## Cd3 Hg2 O4 Te1 in I-4m2, no. 119, V_Cd migration, ion charge: 2, path: the easiest
ML-HSE06 on a learned potential's paths results
migration energy ΔEm: 0.75 eV

## Zr52Si23P25 glass (at.%)
ML-r²SCAN results
remark: a learned potential made the glass
density: 5.46 g/cm^3

## CePt2Sn3 in Pbcm, (101) surface
ML-r²SCAN results
vacuum work function: 3.97 eV

## Cu2 Ga2 O3 Se1 in C2, no. 5
ML-r²SCAN results
r2SCAN-BTE orientationally averaged lattice thermal conductivity at 300 K in the isotopically pure limit: 3.5 W m⁻¹ K⁻¹

## La25Y18Au5N12 in Cmmm
ML-r²SCAN results
ωp: 1.91 eV

## NiCoSnO5 in Cc, Sn migration by the vacancy mechanism, charge: 2, path: the easiest
ML-HSE06 on a learned potential's paths results
migration energy ΔEm: 1.73 eV

## Nb3Co/a-SiO2 gate stack
ML-r²SCAN results
remark: a learned potential made the glass; this method failed a lab check
effective work function (EWF): 3.93 eV

## Hf2 Si3 Te1 in P42/nmc, no. 137
ML-GW (G₀W₀@HSE06) results
predicted bandgap: 0.16 eV